amorphous La55Si32Y13 oxide / an ML model of a learned potential / ρ 5.12 g/cm3
CeTcMg in P6₃/mmc, No. 194 / ML-r²SCAN / bulk modulus 76 GPa
K₂Ba₁₀Si₄O₁₉ in P4/m, No. 83 / ML-r²SCAN / formation energy -3.03 eV per atom
ZrAg on BeTe(001) / ML-r2SCAN with HSE06 band edges (remark: this method failed a lab check) / electron injection barrier 1.52 eV